Estimates, from a fitted model

Columns: ML-estimated energy of formation [eV atom⁻¹]; ML-estimated room-temperature thermal conductivity [W/(m K)]; ML-estimated mean atomic volume [Å³]; ML-estimated isotropic shear modulus [gigapascals]; ML-estimated Knoop hardness [GPa]
SrHg5Te6 is -0.44 0.436 32 13.9 0.53
TaAl0.36Cu1.64 is -0.13 20.7 14.1 82 8.5
BiO0.52Te0.48I is -0.65 0.66 31 14.1 1.10
BaH4Se2Cl2 is -1.0 0.89 20 8.4 0.86
K6Mn2SiS7 is -1.4 1.10 27 11.5 1.27
O5RbTeY is -2.4 2.13 14.9 58 6.7
Rb2CS3 (P21/c) is -0.9 0.96 29 6.1 0.74
Ge5In3 is 0.03 14.4 22 21.6 2.37
Bi4Al2O9 (P21/c) is -1.9 1.91 14.3 43.0 4.82
Ba2BrF7 is -2.8 0.87 17.2 14.4 1.34
Cd2W is 0.29 18.6 19.0 51 2.49
AgSn (Pm-3m) is 0.00 60 22 17.9 0.81
CdDyBrO2 is -2.5 2.86 17.8 30.8 2.73
Pt2Ru is 0.01 86 14.5 133 1.32
BaTi0.82Zr0.18O3 (Pm-3m) is -3.5 3.52 13.1 92 8.2
vanadium tetrabromide (VBr4) is -0.9 0.85 30 5.8 0.86
FeV5 is -0.09 30.2 13.2 64 4.65
RbHgBr3 is -1.2 0.382 35 8.5 0.407
NbSn2O6 (C2/m) is -2.3 9.7 12.0 85 9.1
MgLaV3O10 is -2.8 2.54 13.5 33.3 5.9
KHoSe2 is -2.0 2.80 28 25.3 1.62
TlO4 is -0.20 2.37 14.5 17.8 2.25
Nb12S29 (C2/m) is -1.0 3.23 21 27.5 3.65
cobalt digermanide (CoGe2) is -0.14 33.5 14.4 68 6.7
antimony pentabromide (SbBr5) is -0.47 0.79 37 4.54 0.55
HoBrO is -3.3 3.44 19.9 28.4 2.77
barium chlorate (Ba(ClO3)2) is -0.9 1.56 16.2 11.0 1.12
YCo0.9Zn0.1O2.992 is -2.6 3.91 10.5 88 12.9
Ge2SbF7 is -2.2 1.42 17.1 10.3 2.17
Rb5TaO5 is -2.2 0.97 22 13.2 2.01
RbGaBr4 is -1.5 0.54 36 5.4 0.55
GeW2Se3O14 is -1.5 1.86 13.9 30.0 4.81